Q: What does ML-r2SCAN meta-GGA give for a (001)-oriented ZrOsAl surface (Amm2)?
A: The work function is 3.87 eV.